Estimates, from a fitted model

# ML-estimated linear thermal expansion coefficient [10⁻⁶/K]; ML-estimated formation enthalpy [eV/atom]; ML-estimated Debye temperature [K]; ML-estimated atomic volume Ω [Å³]
HfCo₂O₄ | 9 -2.35 430 11.3
Ag2CdSnSe4 | 4.4 -0.38 170 27
BI | 24 -0.02 180 27
LaPdZn | 15 -0.69 200 22
Li2S2 | 25 -1.14 400 17.0
K₆AlSb₃ | 32 -0.57 170 37
Al2Mn3Ge3O12 | 6.3 -2.44 610 10.4
La₂MgAu₂O₇ | 11 -2.25 330 13.7
Li₂RuI₆ | 31 -0.68 120 32
Cu₂DyNbO₆ | 6.9 -2.35 390 12.3
Rb₀.₇Fe₁.₆₆Si₇.₃O₁₆ | 7.6 -2.88 490 13.8
Tb₃Sc₄AsO₁₃ | 8 -3.57 520 12.2
Pr₂WC₂ | 7.5 -0.37 310 17.5
Ca6Ta2MgTi3O18 | 11 -3.37 570 11.7
W₀.₉₇Hf₀.₀₃ | 4.6 -0.02 370 16.0
Zn₀.₆Mn₀.₄O | 7.7 -1.90 440 11.7